- (Tb,V)Ox-inserted amorphous SiO2/HfO2 (inserted cations: 50% Tb, 50% V): ML-r2SCAN (remark: a learned potential made the glass; this method failed a lab check; the HfO2 is largely crystalline) ΔVth -0.23 V
- (Nb,Tl)Ox-inserted amorphous SiO2/HfO2 (inserted cations: 50% Nb, 50% Tl): ML-r2SCAN (remark: a learned potential made the glass; this method failed a lab check; the HfO2 is largely crystalline) ΔVth -0.64 V
- amorphous SiO2/HfO2 with an oxide layer of 50% B and 50% Tl, at 10.9×10¹⁴ cations/cm²: ML-r2SCAN (remark: a learned potential made the glass; this method failed a lab check; the HfO2 is largely crystalline) ΔVth -0.92 V
- (Al,Po)Ox-inserted amorphous SiO2/HfO2 (inserted cations: 75% Al, 25% Po): ML-r2SCAN (remark: a learned potential made the glass; this method failed a lab check; the HfO2 is largely crystalline) ΔVth -0.40 V
- (Sr,Pa)Ox-inserted amorphous SiO2/HfO2 (inserted cations: 50% Sr, 50% Pa): ML-r2SCAN (remark: a learned potential made the glass; this method failed a lab check; the HfO2 is largely crystalline) ΔVth -0.55 V
- (Zr,Y)Ox-inserted amorphous SiO2/HfO2 (inserted cations: 75% Zr, 25% Y): ML-r2SCAN (remark: a learned potential made the glass; this method failed a lab check; the HfO2 is largely crystalline) ΔVth -0.15 V
- amorphous SiO2/HfO2 with a dipole layer of Yb oxide: ML-r2SCAN (remark: a learned potential made the glass; this method failed a lab check; the HfO2 is largely crystalline) ΔVth -0.25 V
- amorphous SiO2/HfO2 stack with a layer of protactinium oxide at a cation areal density of 10.9×10¹⁴ cm⁻²: ML-r2SCAN (remark: a learned potential made the glass; this method failed a lab check; the HfO2 is largely crystalline) ΔVth -0.21 V
- (Ta,Sc)Ox-inserted amorphous SiO2/HfO2 (inserted cations: 75% Ta, 25% Sc): ML-r2SCAN (remark: a learned potential made the glass; this method failed a lab check; the HfO2 is largely crystalline) ΔVth -0.12 V
- (V,Sc)Ox-inserted amorphous SiO2/HfO2 (inserted cations: 50% V, 50% Sc): ML-r2SCAN (remark: a learned potential made the glass; this method failed a lab check; the HfO2 is largely crystalline) ΔVth -0.16 V
- (Sm,B)Ox-inserted amorphous SiO2/HfO2 (inserted cations: 75% Sm, 25% B): ML-r2SCAN (remark: a learned potential made the glass; this method failed a lab check; the HfO2 is largely crystalline) ΔVth -0.40 V
- amorphous SiO2/HfO2 with an oxide layer of 75% Hf and 25% W: ML-r2SCAN (remark: a learned potential made the glass; this method failed a lab check; the HfO2 is largely crystalline) ΔVth -0.13 V
- (Mo,Mg)Ox-inserted amorphous SiO2/HfO2 (inserted cations: 75% Mo, 25% Mg): ML-r2SCAN (remark: a learned potential made the glass; this method failed a lab check; the HfO2 is largely crystalline) ΔVth -0.25 V
- (Sc,Lu)Ox-inserted amorphous SiO2/HfO2 (inserted cations: 75% Sc, 25% Lu): ML-r2SCAN (remark: a learned potential made the glass; this method failed a lab check; the HfO2 is largely crystalline) ΔVth -0.15 V
- (Bi,Ca)Ox-inserted amorphous SiO2/HfO2 (inserted cations: 50% Bi, 50% Ca): ML-r2SCAN (remark: a learned potential made the glass; this method failed a lab check; the HfO2 is largely crystalline) ΔVth -0.88 V
- (Gd,Ca)Ox-inserted amorphous SiO2/HfO2 (inserted cations: 75% Gd, 25% Ca): ML-r2SCAN (remark: a learned potential made the glass; this method failed a lab check; the HfO2 is largely crystalline) ΔVth -0.59 V